Estimated by a model fitted to DFT

compound	functional	remark	work of separation [J/m²]
Fm-3m Co2MnAl(100) on I4/mmm HfH2(101)	ML-predicted r2SCAN+rVV10	-	3.37
Fm-3m MgO(100) on Pna21 ZnGeN2(010)	ML-predicted r2SCAN+rVV10	-	0.86
LiPd(10-11)/W2C(101)	ML-predicted r2SCAN+rVV10	-	3.29
PdCu3(110)/YFeO3(100)	ML-predicted r2SCAN+rVV10	this method failed a lab check: work of separation	2
Ru(10-10)/TbAs(100)	ML-predicted r2SCAN+rVV10	-	3.17
Cu(111)/LaNi2(111)	ML-predicted r2SCAN+rVV10	-	2.74
LaMg(110)/La2BiO2(101)	ML-predicted r2SCAN+rVV10	-	1.82
P-3m1 Ba3MgNb2O9(01-11) on P63/mmc MoSe2(0001)	ML-predicted r2SCAN+rVV10	-	0.5
Ga2Te5(101)/InGaSb2(100) [zincblende (110)]	ML-predicted r2SCAN+rVV10	-	0.52
Pt5Se4(001)/Pd(100)	ML-predicted r2SCAN+rVV10	-	2.32
Fm-3m Ir(111) on I4/mmm MoSi2(101)	ML-predicted r2SCAN+rVV10	-	4.84
Ti2C(110)/Mo3B2(110)	ML-predicted r2SCAN+rVV10	-	6.35